Surrogate-model predictions

Crystal, Symmetry, System, Method, Remark, Result
wurtzite GaN, -, nearest-neighbour pair of the Ga_N substitutional defect and an interstitial H atom, ML-HSE06, -, reaction energy gain for Ga_N(+2) + H_i(+1) → Ga_N–H_i(+3) 0.01 eV
4H-SiC, -, F_Si-O_C pair, estimated HSE06, -, binding energy (Fermi level at the valence band's top) -0.02 eV
Cu, Fm-3m, "iron migration by the vacancy mechanism, fcc, on Cu's site, paired with a vacancy of Cu", ML-estimated r2SCAN, -, rate-limiting migration barrier 0.78 eV
Y3Al5O12, Ia-3d, "migration of interstitial Cl, garnet, charge +3", ML-estimated r2SCAN, -, migration barrier 1.56 eV
quartz (SiO2), P3221, N_i interstitial next to interstitial Na, ML-predicted HSE06, -, binding energy (positive if they attract) (Fermi level at the valence band's top) -1.6 eV
HfZrO4, Pc, "H_i defect in the first coordination shell of substitutional Mn on the Zr site, an ordered alloy", ML-HSE06, shallow levels aren't counted, E_C − ε(-1/-2) 1.39 eV
sphalerite ZnSe, -, Al_Zn-Cu_Zn pair, ML-estimated HSE06, -, binding energy for Al_Zn(+1) + Cu_Zn(0) → Al_Zn–Cu_Zn(+1) 0.15 eV
zinc-blende BN, -, complex of sulfur replacing nitrogen and a vanadium interstitial, ML-estimated hybrid DFT (HSE06), shallow levels aren't counted, (+3/+2) level relative to the valence band maximum 2.13 eV
diamond cubic Si, Fd-3m, extra Mn atom between lattice sites next to one Fe atom in an interstitial position, surrogate HSE06, -, association energy for Fe_i(+1) + Mn_i(+1) → Fe_i–Mn_i(+2) 0.24 eV
rutile GeO2, -, Ga interstitial in the +1 charge state, ML-estimated HSE06, -, activation energy for migration 0.54 eV
alpha-Al2O3, R-3c, Ge in place of one Al atom paired with Ta replacing an Al atom, ML-HSE06, shallow levels aren't counted, thermodynamic charge transition level (0/-1) from the valence band 6.29 eV
zinc-blende InP, F-43m, Sb_In-Sn_In pair, ML-predicted HSE06, shallow levels aren't counted, energy of the +2/+1 transition above the valence band top 1.21 eV
orthorhombic Si2N2O, -, +2 state of Pt atom at an interstitial site, ML-estimated r2SCAN, -, migration enthalpy 0.91 eV
monoclinic ZrO2, P21/c, 1NN complex of an interstitial K atom with the P_O substitutional defect, ML-predicted HSE06, -, binding energy (positive if they attract) (P_O(+7) + K_i(+1) → P_O–K_i(+8)) -0.69 eV
germanium, -, V_Ge defect in the first coordination shell of Mn at an interstitial site, ML-HSE06, -, charge-neutral pair binding energy 2.86 eV
polar orthorhombic HfO2, Pca21, nearest-neighbour pair of a single Ca atom replacing Hf and one Be atom in place of a host Hf atom, ML-HSE06, shallow levels aren't counted, ε(-1/-2) measured down from the conduction band edge 4.66 eV
rock-salt MgO, -, Hf on Mg's site next to interstitial Li, surrogate HSE06, shallow levels aren't counted, thermodynamic charge transition level (+2/+1) from the valence band 5.14 eV
zinc-blende ZnS, -, C substituting for Zn next to Cu substituting for Zn, ML-predicted HSE06, -, stabilization energy of the pair in C_Zn(+2) + Cu_Zn(-1) → C_Zn–Cu_Zn(+1) 1.1 eV
wurtzite AlN, P63mc, B on Al's site next to interstitial Li, ML-HSE06, -, binding energy in the neutral charge state 0.68 eV
cubic Sc2O3, Ia-3, missing Sc atom next to a Cu interstitial, ML-estimated HSE06, -, binding energy of the complex formed via v_Sc(-2) + Cu_i(+2) → v_Sc–Cu_i(0) 3.62 eV
tetragonal SrTiO3, -, Se on O's site next to Sn on Ti's site, surrogate HSE06, -, binding energy associated with Se_O(0) + Sn_Ti(0) → Se_O–Sn_Ti(0) -0.07 eV
hexagonal La2O3, P-3m1, Mo on the La sublattice next to the Ti-on-La substitution, ML-HSE06, shallow levels aren't counted, transition level above valence band (+3/+2) 2.39 eV
beta-Ga2O3, -, Zr on Ga's site next to interstitial F, ML-HSE06, shallow levels aren't counted, transition level below conduction band (+1/0) 3.35 eV
cuprite Cu2O, -, one Hf atom in place of a host Cu atom as a nearest neighbour of a single Li interstitial, estimated HSE06, shallow levels aren't counted, thermodynamic charge transition level (+2/+1) from the valence band 1.04 eV
bulk 2H-WS2, -, In occupying one W site directly beside a vacancy left by a missing S atom, ML-predicted HSE06, -, binding energy (positive if they attract) (In_W(-1) + v_S(0) → In_W–v_S(-1)) 0.58 eV
CdTe, F-43m, "vacancy-mediated F_Te (V_Te partner) in the +3 charge state, zinc-blende", estimated HSE06, -, diffusion barrier 1.1 eV
CuAu-I ordered InGaAs2, P-4m2, "vacancy on the In sublattice next to Y substituting for Ga, an ordered alloy", ML-estimated HSE06, shallow levels aren't counted, transition level for -1/-2 relative to the VBM 0.51 eV
InGaZnO4, P2/m, "vanadium migration by the interstitial mechanism, ordered crystalline, charge +5", estimated r2SCAN, -, migration barrier 1.6 eV
anatase TiO2, -, substitutional Ge on the Ti sublattice next to a Be atom at an interstitial site, ML-predicted HSE06, -, E_B (neutral) 0.15 eV
ZrSiO4, I41/amd, "Pd interstitial carrying total charge +1, zircon-type", surrogate r2SCAN, -, migration energy 0.44 eV
ZnTe, F-43m, Sr_Zn-V_Te complex, ML-estimated HSE06, -, complex binding energy with E_F at the conduction band's bottom 0.73 eV
beta-Si3N4, -, Y-on-Si substitution in the first coordination shell of the V_Si defect, estimated HSE06, shallow levels aren't counted, ε(-2/-3) − E_V 2.55 eV